Task: estimate the ML-r²SCAN+U result for a neutral Mg vacancy in MgLaFeVO6 in Pc (Mg-rich).
Answer: ΔM_net 0.25 Bohr magnetons

Q: What does ML-r²SCAN give for a neutral Ir-site vacancy (V_Ir) in ScIr2 in Fd-3m (Ir-rich)?
A: The ΔM_net is 0.00 Bohr magnetons.